Output of a DFT surrogate for known or invented materials:

Calculations on Os (0001) deposited on Ta-terminated Ta2N (10−11) with ML-r2SCAN+rVV10 (remark: this method failed a lab check) yield a work of separation of 5.48 J/m².

Calculations on V(110) on RuO2(110) (rutile structure) with ML-r2SCAN+rVV10 (remark: this method failed a lab check) yield a work of separation of 5.37 J/m².

With ML-r2SCAN+rVV10, we obtain for Ni (001) deposited on MoC (10−11) (remark: this method failed a lab check) a work of separation of 4.34 J/m².

With ML-r2SCAN+rVV10, we obtain for Cu (111) deposited on CuAlO2 (01−12) (remark: this method failed a lab check) a work of separation of 1.15 J/m².

Calculations on Cu (111) deposited on TiSi (210) with ML-r2SCAN+rVV10 (remark: this method failed a lab check) yield a work of separation of 3.00 J/m².

Calculations on Re(0001) on W2B(101) (CuAl2 structure) with ML-r2SCAN+rVV10 (remark: this method failed a lab check) yield a work of separation of 5.54 J/m².

Calculations on Ag (001) deposited on AlN (11−20) with ML-r2SCAN+rVV10 (remark: this method failed a lab check) yield a work of separation of 1.20 J/m².

Calculations on Ag (001) deposited on Ti-terminated Ti5Si3 (10−11) with ML-r2SCAN+rVV10 (remark: this method failed a lab check) yield a work of separation of 2.49 J/m².

Calculations on Rh (111) deposited on MoB (112) with ML-r2SCAN+rVV10 (remark: this method failed a lab check) yield a work of separation of 4.86 J/m².

With ML-r2SCAN+rVV10, we obtain for Ca (111) deposited on PbO (001) (remark: this method failed a lab check) a work of separation of 0.45 J/m².

With ML-r2SCAN+rVV10, we obtain for TiN (001) deposited on Ti-terminated Ti2AlN (0001) (remark: this method failed a lab check) a work of separation of 3.10 J/m².

Calculations on La (111) deposited on corundum-structured Al2O3 (11−20) with ML-r2SCAN+rVV10 (remark: this method failed a lab check) yield a work of separation of 1.77 J/m².

With ML-r2SCAN+rVV10, we obtain for Cu (111) deposited on α-cristobalite-structured SiO2 (111) (remark: this method failed a lab check) a work of separation of 0.64 J/m².

With ML-r2SCAN+rVV10, we obtain for Ga (010) deposited on CeO2 (111) (remark: this method failed a lab check) a work of separation of 1.21 J/m².

With ML-r2SCAN+rVV10, we obtain for La (001) deposited on LiCl (001) (remark: this method failed a lab check) a work of separation of 0.39 J/m².

With ML-r2SCAN+rVV10, we obtain for Zn (0001) deposited on LaOCl (001) (remark: this method failed a lab check) a work of separation of 0.31 J/m².